Machine-learning estimates, not calculations

Within surrogate r2SCAN+rVV10, TaC(100) on a HfSi(110) substrate is found to have a work of separation of 2.02 J/m².
Within surrogate r2SCAN+rVV10, HoMg(100) on a NdS₂(100) substrate (remark: this method failed a lab check: work of separation) is found to have a work of separation of 2.03 J/m².
LaPb₃(110) on a Te(10-10) substrate was studied in surrogate r2SCAN+rVV10 (remark: this method failed a lab check: work of separation), where its work of separation equals 1.27 J/m².
V₃B₂(110) on an AlF₃(11-20) substrate was studied in surrogate r2SCAN+rVV10 (remark: this method failed a lab check: work of separation), where its work of separation equals 1.25 J/m².
Pd(110) on a V₃Sn(100) substrate was studied in surrogate r2SCAN+rVV10, where its work of separation equals 4.54 J/m².
V₃Sb(100) on a Ni₂Si(001) substrate was studied in surrogate r2SCAN+rVV10, where its work of separation equals 4.16 J/m².
Ti₃Se₄(10-10) on a BaSnO₃(110) substrate was studied in surrogate r2SCAN+rVV10 (remark: this method failed a lab check: work of separation), where its work of separation equals 1.98 J/m².
Ir(001)/rock salt-type TaN(001) was studied in surrogate r2SCAN+rVV10 (remark: this method has passed no lab check, and failed one on pairs that react), where its work of separation equals 4.94 J/m².
Within surrogate r2SCAN+rVV10, P63/mmc Ru(10-11) on P41212 SiO2(100) (remark: this method failed a lab check: work of separation) is found to have a work of separation of 2.43 J/m².
Pm-3m MgPd(100) on I4/mmm SrO2(001) was studied in surrogate r2SCAN+rVV10 (remark: this method failed a lab check: work of separation), where its work of separation equals 5 J/m².
Na(110)/HfC(001) was studied in surrogate r2SCAN+rVV10 (remark: this method has passed no lab check, and failed one on pairs that react), where its work of separation equals 1.07 J/m².
AlN(10-10) on a Ba₂Bi₂O₅(100) substrate was studied in surrogate r2SCAN+rVV10, where its work of separation equals 1.16 J/m².